Surrogate-model predictions

## orthorhombic LaRh(111)/hexagonal TaS2(0001) stack
ML-estimated r2SCAN+rVV10 results
separation work: 1.93 J/m2

## film of RuAl(110) on Nb2C(01−12) (anti-CdI2 structure)
ML-estimated r2SCAN+rVV10 results
remark: this method has passed no lab check, and failed one on pairs that react
ideal work of separation (W_sep): 3.77 J/m2

## cubic LaZn(100)/cubic LaPb3(100) stack
ML-estimated r2SCAN+rVV10 results
separation work: 1.89 J/m2

## cubic K2Te(110)/cubic Li3NbO4(110) stack
ML-estimated r2SCAN+rVV10 results
separation work: 0.52 J/m2

## hexagonal ZrB2(0001)/cubic Ag(111) stack
ML-estimated r2SCAN+rVV10 results
separation work: 3.07 J/m2

## cubic LaNi2(111)/cubic Ti2C(111) stack
ML-estimated r2SCAN+rVV10 results
separation work: 2.95 J/m2

## cubic HfRu(110)/cubic CoAl(100) stack
ML-estimated r2SCAN+rVV10 results
separation work: 5.19 J/m2

## Fm-3m Ir(111) on Cmcm BaPdS2(110)
ML-estimated r2SCAN+rVV10 results
remark: this method failed a lab check: work of separation
separation work: 1.72 J/m2

## tetragonal TiAl3(001)/cubic ScSb(100) stack
ML-estimated r2SCAN+rVV10 results
separation work: 1.97 J/m2

## cubic HfRu(111)/cubic HfMo2(100) stack
ML-estimated r2SCAN+rVV10 results
separation work: 5.13 J/m2

## cubic YB12(111)/orthorhombic Cu3Al(100) stack
ML-estimated r2SCAN+rVV10 results
separation work: 3.94 J/m2

## orthorhombic AlO2H(100)/hexagonal MoSe2(0001) stack
ML-estimated r2SCAN+rVV10 results
separation work: 0.25 J/m2

## hexagonal SrPd5(10-10)/cubic TiW(111) [bcc (111)] stack
ML-estimated r2SCAN+rVV10 results
separation work: 5.4 J/m2

## Fm-3m TiC(100) on P6/mmm LaGa2(10-12)
ML-estimated r2SCAN+rVV10 results
separation work: 2.09 J/m2

## I4/mmm In(001) on I41/amd Mo2N(001)
ML-estimated r2SCAN+rVV10 results
separation work: 2.17 J/m2

## rhombohedral Bi3Se4(0001)/cubic LaMg3(100) stack
ML-estimated r2SCAN+rVV10 results
separation work: 2.37 J/m2